compound & functional & ρ_mass [g/cm³] \\
\hline
glassy Se0.49Ge0.28S0.15Si0.08 & an ML model of a learned potential & 3.64 \\
glassy Se0.81Si0.16Ge0.03 & an ML model of a learned potential & 3.57 \\
glassy Si0.67Y0.26Mg0.07O1.8 & an ML model of a learned potential & 3.05 \\
glassy Te0.53Ge0.3Se0.17 & an ML model of a learned potential & 5.01 \\
amorphous Ge32Si13Se37Te18 & an ML model of a learned potential & 4.37 \\
amorphous Sr63Mg37 oxide & an ML model of a learned potential & 3.95 \\
glassy Te0.54Se0.31Ga0.15 & an ML model of a learned potential & 5.22 \\
glassy Te0.83Si0.17 & an ML model of a learned potential & 5.03 \\
glassy germanium magnesium lanthanum oxynitride (Mg/(Ge+Mg+La) = 0.28, La/(Ge+Mg+La) = 0.16, N/(N+O) = 0.36) & an ML model of a learned potential & 4.37 \\
amorphous As37Sb8Se45Te10 & an ML model of a learned potential & 4.61 \\
glassy Si0.74Ta0.21Y0.05O2.08 & an ML model of a learned potential & 3.35 \\
amorphous S45Ta30Y25 oxynitride with 29% N & an ML model of a learned potential & 5.28 \\
amorphous Ga7Ge9Te84 & an ML model of a learned potential & 5.52 \\
glassy silicon aluminum oxynitride (Al/(Si+Al) = 0.3, N/(N+O) = 0.07) & an ML model of a learned potential & 2.40 \\
amorphous Ge32Sb11Ga3Se54 & an ML model of a learned potential & 4.77 \\
amorphous Al50Sc32As18 oxide & an ML model of a learned potential & 3.44 \\
glassy Te0.43As0.38Si0.14S0.05 & an ML model of a learned potential & 4.61 \\
glassy Ga0.92Ta0.06Al0.02O1.56 & an ML model of a learned potential & 4.54 \\
glassy Te0.42S0.33Si0.1Ge0.1Sb0.05 & an ML model of a learned potential & 4.05 \\
glassy S0.64Si0.19Sb0.17 & an ML model of a learned potential & 2.59 \\
amorphous Ga20S66Te14 & an ML model of a learned potential & 3.31 \\
glassy S0.65Ge0.27Ga0.08 & an ML model of a learned potential & 2.73 \\
glassy As0.49Sb0.45Ge0.06 & an ML model of a learned potential & 5.45 \\
amorphous Sb16Si20Te59S5 & an ML model of a learned potential & 4.74 \\
amorphous Ge79Ti14Sc7 oxynitride with 10% N & an ML model of a learned potential & 3.58 \\
amorphous Sb14Ge24Se54S8 & an ML model of a learned potential & 4.36 \\
glassy silicon strontium yttrium oxynitride (Sr/(Si+Sr+Y) = 0.23, Y/(Si+Sr+Y) = 0.1, N/(N+O) = 0.4) & an ML model of a learned potential & 3.44 \\
glassy Te0.63Se0.25Si0.12 & an ML model of a learned potential & 4.88 \\
glassy yttrium aluminum oxynitride (Al/(Y+Al) = 0.46, N/(N+O) = 0.31) & an ML model of a learned potential & 4.29 \\
glassy silicon tantalum aluminum oxynitride (Ta/(Si+Ta+Al) = 0.23, Al/(Si+Ta+Al) = 0.19, N/(N+O) = 0.15) & an ML model of a learned potential & 3.69 \\
glassy silicon scandium oxynitride (Sc/(Si+Sc) = 0.31, N/(N+O) = 0.37) & an ML model of a learned potential & 2.98 \\
glassy scandium tantalum magnesium oxynitride (Ta/(Sc+Ta+Mg) = 0.22, Mg/(Sc+Ta+Mg) = 0.08, N/(N+O) = 0.39) & an ML model of a learned potential & 5.07 \\